crystal, method, remark, result
Ge/AlP on Al0.6875Ga0.3125P(110), ML-HSE06 with spin–orbit coupling, this method failed a lab check, conduction band step from Ge to AlP -0.18 eV
"In0.3125Ga0.6875As0.125Sb0.875/GaAs1−xSbx (x = 0.75), coherently strained to (110)-oriented InP", ML-HSE06 with spin–orbit coupling, this method failed a lab check, conduction band step from In0.3125Ga0.6875As0.125Sb0.875 to GaAs0.25Sb0.75 0.14 eV
"ZnxCd1−xSe (x = 0.4375)/In0.6875Al0.125Ga0.1875As0.3125P0.6875, coherently strained to (001)-oriented InP", ML-HSE06 with spin–orbit coupling, this method failed a lab check, conduction band step from Zn0.4375Cd0.5625Se to In0.6875Al0.125Ga0.1875As0.3125P0.6875 0.15 eV
"AlAs/In0.1875Al0.5Ga0.3125As0.375P0.625, coherently strained to (110)-oriented GaAs", ML-HSE06 with spin–orbit coupling, this method failed a lab check, conduction band step from AlAs to In0.1875Al0.5Ga0.3125As0.375P0.625 0.11 eV
"In0.0625Al0.5Ga0.4375Sb/In0.8125Al0.1875As0.875Sb0.125, coherently strained to (001)-oriented GaSb", ML-HSE06 with spin–orbit coupling, this method failed a lab check, conduction band step from In0.0625Al0.5Ga0.4375Sb to In0.8125Al0.1875As0.875Sb0.125 -1.09 eV
"InxGa1−xAs (x = 0.3125)/InxGa1−xP (x = 0.9375), coherently strained to (001)-oriented In0.875Al0.125As", ML-HSE06 with spin–orbit coupling, this method failed a lab check, conduction band step from In0.3125Ga0.6875As to In0.9375Ga0.0625P 0.36 eV
"AlAs1−xSbx (x = 0.4375)/In0.6875Ga0.3125As0.1875P0.8125, coherently strained to (001)-oriented InP", ML-HSE06 with spin–orbit coupling, this method failed a lab check, conduction band step from AlAs0.5625Sb0.4375 to In0.6875Ga0.3125As0.1875P0.8125 -0.58 eV
"CdTe/Cd0.875Mg0.125Se0.25Te0.75, coherently strained to (001)-oriented CdTe", ML-HSE06 with spin–orbit coupling, this method failed a lab check, conduction band step from CdTe to Cd0.875Mg0.125Se0.25Te0.75 -0.12 eV
"GaAs0.4375P0.5Sb0.0625/AlxGa1−xAs (x = 0.875), coherently strained to (001)-oriented In0.5Al0.5P", ML-HSE06 with spin–orbit coupling, this method failed a lab check, conduction band step from GaAs0.4375P0.5Sb0.0625 to Al0.875Ga0.125As -0.05 eV
Al0.6875Ga0.3125P/In0.5Al0.4375Ga0.0625As on GaAs(001), ML-HSE06 with spin–orbit coupling, this method failed a lab check, conduction band step from Al0.6875Ga0.3125P to In0.5Al0.4375Ga0.0625As 0.20 eV
"InxAl1−xP (x = 0.1875)/AlxGa1−xP (x = 0.6875), coherently strained to (110)-oriented Al0.125Ga0.875P", ML-HSE06 with spin–orbit coupling, this method failed a lab check, conduction band step from In0.1875Al0.8125P to Al0.6875Ga0.3125P 0.20 eV
"In0.1875Al0.375Ga0.4375As/AlAs, coherently strained to (001)-oriented GaAs", ML-HSE06 with spin–orbit coupling, this method failed a lab check, conduction band step from In0.1875Al0.375Ga0.4375As to AlAs -0.09 eV
GaAs0.625P0.375/Al0.0625Ga0.9375As0.875Sb0.125 on GaAs(001), ML-HSE06 with spin–orbit coupling, this method failed a lab check, conduction band step from GaAs0.625P0.375 to Al0.0625Ga0.9375As0.875Sb0.125 -0.19 eV
"AlAs/Zn0.5Cd0.5S0.1875Se0.375Te0.4375, coherently strained to (001)-oriented InP", ML-HSE06 with spin–orbit coupling, this method failed a lab check, conduction band step from AlAs to Zn0.5Cd0.5S0.1875Se0.375Te0.4375 -0.28 eV
In0.25Al0.75As/In0.6875Ga0.3125P on InAs(001), ML-HSE06 with spin–orbit coupling, this method failed a lab check, conduction band step from In0.25Al0.75As to In0.6875Ga0.3125P -0.44 eV
Si0.65625Ge0.34375/Ge0.90625Sn0.09375 on Ge(110), ML-HSE06 with spin–orbit coupling, this method failed a lab check, conduction band step from Si0.65625Ge0.34375 to Ge0.90625Sn0.09375 0.12 eV
"MgS/InAs1−xPx (x = 0.625), coherently strained to (001)-oriented AlSb", ML-HSE06 with spin–orbit coupling, this method failed a lab check, conduction band step from MgS to InAs0.375P0.625 -1.11 eV
GaAs/Ge0.875Sn0.125 on Al0.3125Ga0.6875As(110), ML-HSE06 with spin–orbit coupling, this method failed a lab check, conduction band step from GaAs to Ge0.875Sn0.125 -0.21 eV
"AlAs1−xPx (x = 0.0625)/AlP, coherently strained to (001)-oriented GaAs", ML-HSE06 with spin–orbit coupling, this method failed a lab check, conduction band step from AlAs0.9375P0.0625 to AlP -0.42 eV
"GaAs/AlxGa1−xAs (x = 0.0625), coherently strained to (001)-oriented In0.25Ga0.75As", ML-HSE06 with spin–orbit coupling, this method failed a lab check, conduction band step from GaAs to Al0.0625Ga0.9375As 0.03 eV
In0.875Al0.125As/In0.75Ga0.25As on Hg0.6875Zn0.3125Se(001), ML-HSE06 with spin–orbit coupling, this method failed a lab check, conduction band step from In0.875Al0.125As to In0.75Ga0.25As -0.15 eV
"InxGa1−xSb (x = 0.5)/InAs1−xSbx (x = 0.25), coherently strained to (110)-oriented InAs", ML-HSE06 with spin–orbit coupling, this method failed a lab check, conduction band step from In0.5Ga0.5Sb to InAs0.75Sb0.25 -0.74 eV
GaAs/AlAs0.5P0.5 on AlAs(001), ML-HSE06 with spin–orbit coupling, this method failed a lab check, conduction band step from GaAs to AlAs0.5P0.5 -0.12 eV
GaAs0.25Sb0.75/GaSb on In0.25Al0.75Sb(001), ML-HSE06 with spin–orbit coupling, this method failed a lab check, conduction band step from GaAs0.25Sb0.75 to GaSb 0.29 eV
In0.0625Al0.9375N/Al0.4375Ga0.5625N on ZnO(0001), ML-HSE06 with spin–orbit coupling, this method failed a lab check, conduction band step from In0.0625Al0.9375N to Al0.4375Ga0.5625N -0.49 eV
AlAs0.5625Sb0.4375/GaAs on In0.5Ga0.5As(001), ML-HSE06 with spin–orbit coupling, this method failed a lab check, conduction band step from AlAs0.5625Sb0.4375 to GaAs -0.57 eV
In0.25Al0.75N/Mg0.0625Cd0.25Zn0.6875O on GaN(10−10), ML-HSE06 with spin–orbit coupling, this method failed a lab check, conduction band step from In0.25Al0.75N to Mg0.0625Cd0.25Zn0.6875O -0.84 eV
In0.0625Al0.6875Ga0.25Sb/Al0.3125Ga0.6875Sb on GaSb(001), ML-HSE06 with spin–orbit coupling, this method failed a lab check, conduction band step from In0.0625Al0.6875Ga0.25Sb to Al0.3125Ga0.6875Sb -0.19 eV
In0.375Al0.625P/In0.375Al0.625As0.75P0.25 on InP(001), ML-HSE06 with spin–orbit coupling, this method failed a lab check, conduction band step from In0.375Al0.625P to In0.375Al0.625As0.75P0.25 0.26 eV
"In0.4375Ga0.5625As0.5P0.5/Zn0.875Mg0.125S0.1875Se0.8125, coherently strained to (110)-oriented InP", ML-HSE06 with spin–orbit coupling, this method failed a lab check, conduction band step from In0.4375Ga0.5625As0.5P0.5 to Zn0.875Mg0.125S0.1875Se0.8125 0.29 eV
GaAs0.8125P0.1875/In0.4375Al0.375Ga0.1875As on InP(001), ML-HSE06 with spin–orbit coupling, this method failed a lab check, conduction band step from GaAs0.8125P0.1875 to In0.4375Al0.375Ga0.1875As 0.07 eV
"Si0.78125Ge0.125Sn0.09375/Ge, coherently strained to (110)-oriented GaAs", ML-HSE06 with spin–orbit coupling, this method failed a lab check, conduction band step from Si0.78125Ge0.125Sn0.09375 to Ge 0.27 eV